# Values estimated by a neural network for possibly hypothetical materials

[ML-DFT (r2SCAN)] Na2MnIr2S6 (C2/m): effective mass of holes = 2.2 m0
[ML-DFT (r2SCAN)] barium sulphite (P21/c): effective mass of holes = 6 m0
[ML-r2SCAN+rVV10] Ge(SeO4)2 (C2/c): effective mass of holes = 9 m0
[ML-DFT (r2SCAN)] Sc2WO6 (Pca21): effective mass of holes = 5 m0
[ML-r2SCAN+rVV10] Ca3GeBr8 (R-3m): effective mass of holes = 1.9 m0
[ML-r2SCAN+rVV10] CsUSiBi2S7 (P2/m): effective mass of holes = 23 m0
[ML-r2SCAN+rVV10] ordered Cs1.5Rb0.5Te (P-4m2): effective mass of holes = 3.1 m0
[ML-r2SCAN+rVV10] Na6GaAs3 (P21/c): effective mass of holes = 1.5 m0